Surrogate-model predictions for possibly hypothetical materials (not first-principles results)

C27H27NO4 in P1; ML-r2SCAN+rVV10; hole eff. mass: 13.3 m_0
Ge2 Mn1 S6 in P4_2/mnm, no. 136; ML-r2SCAN+U; hole eff. mass: 0.88 m_0
Mn1 Mo1 O8 V2 in P2_1/m, no. 11; ML-r2SCAN+U; hole eff. mass: 4.1 m_0
Cs3 O5 Rb1 Sb2 in Cm, no. 8; ML-r2SCAN+rVV10; hole eff. mass: 3.6 m_0